# Approximate values from a learned model for real and hypothetical materials

At the ML-r2SCAN+U level, SrFe<sub>2</sub>O<sub>2</sub>(SbO<sub>4</sub>)<sub>2</sub> (space group C2/m, no. 12) shows a conduction-band effective mass of 2.8 m_0.
At the ML-r2SCAN meta-GGA level, CaPbCdO<sub>2</sub>Br<sub>2</sub> (space group Cm, no. 8) shows a conduction-band effective mass of 0.76 m_0.
At the ML-r2SCAN+rVV10 level, C<sub>9</sub>H<sub>19</sub>B<sub>10</sub>N (space group P-1, no. 2) shows a conduction-band effective mass of 11.0 m_0.
At the ML-r2SCAN+rVV10 level, BaCdTe<sub>2</sub> (space group Pmc2<sub>1</sub>, no. 26) shows a conduction-band effective mass of 0.28 m_0.